Estimates, from a fitted model

Columns: ML-estimated bulk modulus [GPa]; ML-estimated thermal conductivity [W/(m K)]; ML-estimated volume per atom [Å³]
SiO0.8S1.2 is 24.4 6.6 20
O13Se2 is 9.1 2.53 16.0
PtSiO4 is 128 18.7 11.2
MnLiO3 is 104 4.24 9.1
Fe3AlLa9NaO20 is 128 2.35 14.6
ZnH2MoO5 is 45.2 1.88 11.6
CdZn2LiBrF10 is 51 1.16 13.1
Ca(BeSb3)4 is 53 3.60 25
BiEu2O5 is 123 2.66 14.8
ScNi2In is 122 36.6 15.1
Hf3In2P3Pt6 is 177 7.7 16.6
Y3Ge3Rh3Pb is 115 7.1 19.4
Ga2CdSe8Os2 is 54 1.45 23
Li2CeP2O8 is 67 3.35 12.5
CoPrSr is 23.5 3.62 33
Ca2Cs3N3O10 is 31.6 1.21 17.2
O2P is 25.5 5.0 13.5
LiTlTe2 is 25.1 0.93 30
Ba2TaGaO6 is 164 4.15 13.2
Hf2AlN is 180 30.9 15.4
CuEuO3 is 163 4.91 11.3
PtVP is 206 5.1 13.7
Sb2N is 47.5 5.2 22
CdH6C4N8 (I41/a, #88) is 17.2 1.90 11.1
Ge4Br (P63/mmc, #194) is 32.5 3.35 25
CoPr2O4 is 134 2.74 13.3
ScH is 83 33.6 12.6
SnN is 91 32.0 15.4
Lu1.92La0.08O3 is 155 7.0 14.3
Tb0.9Yb0.1 (P63/mmc, #194) is 35.9 5.5 33
SbS2 (P-3m1, #164) is 30.2 2.26 24
Nb3.9Ta0.1N4.6O0.48 is 285 13.8 10.8